A substitutional B impurity at the Si site in tetragonal Al2MgSiN4 in I-42m was studied in ML-HSE06 hybrid DFT (remark: further charges may be stable), where its E(1+/0) - E_VBM equals 1.0 eV.